# Output of a DFT surrogate for possibly hypothetical materials

Zn2TeO5 (space group P21, No. 4) / ML-r2SCAN meta-GGA / compression modulus: 135 GPa
Ca2BaAs2 (space group Cmc21, No. 36), (130)-oriented surface / ML-r2SCAN meta-GGA / E_vac − E_VBM: 3.21 eV
Ag2GeFeS4 (space group I-4), (121) surface / ML-r2SCAN+rVV10 / surface energy per unit area: 0.67 J m⁻²
BiSrTe (space group P4/nmm, No. 129), (001)-oriented surface / ML-r2SCAN+rVV10 / surface energy per unit area: 0.40 J m⁻²
β-Lu0.25Tl1.75O3/β-Al1.25Ga0.75O3 on β-AlGaO3(010) / an ML model of a dielectric-dependent hybrid with spin–orbit coupling (remark: this method failed a lab check) / VBO (β-Lu0.25Tl1.75O3 − β-Al1.25Ga0.75O3): 0.76 eV
sulfurous anhydride (SO2) (space group R-3m, No. 166), Al on the S site (Al_S) / ML-HSE06 hybrid DFT (remark: further charges may be stable) / E(−/0) - E_VBM: 1.80 eV
a-Ta-Ti-O (cation ratio Ta:Ti = 62:38) / ML-r2SCAN meta-GGA (remark: a learned potential made the glass) / energy of formation (E_form): -2.76 eV/atom
junction between Si0.3125Ge0.6875 and Ge, strained to AlAs (001) / ML-HSE06 with spin–orbit coupling (remark: this method failed a lab check) / VBO (Si0.3125Ge0.6875 − Ge): -0.23 eV
NaLi2NbTe4 (space group Ama2, No. 40) / ML-r2SCAN meta-GGA (remark: without LO-TO splitting) / highest optical phonon frequency at Γ: 360 cm⁻¹
In(101) on CuAlO2(01−12) (delafossite structure) / ML-r2SCAN+rVV10 with HSE06 band edges / electron barrier height: 1.35 eV
junction between SrSnO3 and BiScO3, strained to K0.5Na0.5TaO3 (001) / an ML model of a dielectric-dependent hybrid with spin–orbit coupling (remark: this method failed a lab check) / CBO (BiScO3 − SrSnO3): 0.55 eV
junction between Ba0.5Pb0.5SnO3 and Ba0.5Pb0.5TiO3, strained to Y0.5Bi0.5ScO3 (001) / an ML model of a dielectric-dependent hybrid with spin–orbit coupling (remark: this method failed a lab check) / CBO (Ba0.5Pb0.5TiO3 − Ba0.5Pb0.5SnO3): 0.12 eV
Ba2MgTe3O12 (space group R-3m, No. 166), (10-14)-oriented surface / ML-r2SCAN meta-GGA / E_vac − E_VBM: 6.05 eV
MgS2(PO4)2 (space group Pnma, No. 62), S_Mg–Mg_S double antisite, charge: 0 / ML-r2SCAN+U / defect formation energy E_form of a closely spaced antisite pair: 3.84 eV
NbAg2Zn (space group Fm-3m) / ML-r2SCAN+rVV10 / shear modulus G: 32.4 GPa
crystalline Nb3Ir–amorphous ZrO2 interface, interfacial oxygen 4.5 nm⁻² / ML-r2SCAN meta-GGA (remark: a learned potential made the glass) / work per unit area to separate the interface without relaxation: 3.74 J m⁻²
Zr2Te3 (space group P21/m), (10-2) surface / ML-r2SCAN+rVV10 / surface energy per unit area: 0.40 J m⁻²
C3H7O8Y (space group P-1, No. 2) / ML-HSE06 hybrid DFT / estimated band gap Eg: 5.88 eV
amorphous Sb53S47 / ML-r2SCAN+rVV10 (remark: a learned potential made the glass) / dens.: 4.60 g/cm3
LiSrGaN2 (space group P21, No. 4) / ML-HSE06 hybrid DFT / estimated band gap Eg: 3.18 eV
La8RhRuPt2 (space group P2/m, No. 10) / ML-r2SCAN meta-GGA / E_f: -0.65 eV/atom
Y2C/SiGe (110) interface / ML-r2SCAN with HSE06 band edges (remark: this method failed a lab check) / electron barrier height: 0.61 eV
amorphous Ti-Si-Zr-O (cation ratio Ti:Si:Zr = 77:16:7) / ML-r2SCAN with HSE06's shift (remark: a learned potential made the glass; this method failed a lab check) / estimated optical gap E_opt from Tauc extrapolation: 4.13 eV
amorphous arsenic-selenium-sulfur (45 at.% As, 6 at.% Se and 49 at.% S) / ML-r2SCAN meta-GGA (remark: a learned potential made the glass) / static dielectric constant ε0: 9.6